At the ML-r2SCAN level, a-(Al2O3)0.457(SiO2)0.45(Sc2O3)0.093 (remark: a learned potential made the glass) shows a formation energy per atom (ΔEf) of -3.12 eV per atom.
According to ML-r2SCAN, a-(Al2O3)0.405(La2O3)0.267(SiO2)0.276(Ta2O5)0.052 (remark: a learned potential made the glass) has a formation energy per atom (ΔEf) of -3.31 eV per atom.
According to ML-r2SCAN, a-(Al2O3)0.392(Y2O3)0.208(SiO2)0.4 (remark: a learned potential made the glass) has a formation energy per atom (ΔEf) of -3.26 eV per atom.
At the ML-r2SCAN level, a-Si0.75Al0.25O0.98N0.6 (remark: a learned potential made the glass) shows a formation energy per atom (ΔEf) of -2.16 eV per atom.
According to ML-r2SCAN+D3, a-Ge31Si9As15Se45 (at.%) (remark: a learned potential made the glass) has a formation energy per atom (ΔEf) of -0.12 eV per atom.
At the ML-r2SCAN level, amorphous As55La42Ti3 oxynitride with 32% N (remark: a learned potential made the glass) shows a formation energy per atom (ΔEf) of -2.16 eV per atom.
According to ML-r2SCAN+D3, amorphous As64Si7Se29 (remark: a learned potential made the glass) has a formation energy per atom (ΔEf) of 0.00 eV per atom.
According to ML-r2SCAN+D3, amorphous As14Te76Se10 (remark: a learned potential made the glass) has a formation energy per atom (ΔEf) of 0.11 eV per atom.
According to ML-r2SCAN, amorphous Y49As46Sc5 oxynitride with 40% N (remark: a learned potential made the glass) has a formation energy per atom (ΔEf) of -2.20 eV per atom.
According to ML-r2SCAN, a-(SiO2)0.522(SrO)0.359(Al2O3)0.087(MgO)0.033 (remark: a learned potential made the glass) has a formation energy per atom (ΔEf) of -3.13 eV per atom.
At the ML-r2SCAN+D3 level, amorphous As37Sb16Se47 (remark: a learned potential made the glass) shows a formation energy per atom (ΔEf) of -0.03 eV per atom.
According to ML-r2SCAN+D3, a-Si6As14Te27Se53 (at.%) (remark: a learned potential made the glass) has a formation energy per atom (ΔEf) of -0.03 eV per atom.